CaZnO2 (Pna21), at 300 K
functional: ML-r²SCAN
lattice thermal conductivity κL: 6 W m-1 K-1

Ag3 Ga9 Mg6 Sc10 (P1)
functional: ML-r²SCAN
imaginary part of the interband dielectric function at 5 eV: 8.0